Approximate values from a learned model for known or invented materials (not first-principles results):

Q: What does ML-r2SCAN+rVV10 with HSE06 band edges give for the 1L WS2/PtTe2 interface (remark: this method failed a lab check)?
A: The Schottky barrier height for electrons is 0.61 eV.

Task: estimate the ML-r2SCAN+rVV10 with HSE06 band edges result for tetragonal TaAs(001) deposited on rhombohedral CaSnF6(11-20) (remark: this method failed a lab check).
Answer: Schottky barrier height for electrons 0.78 eV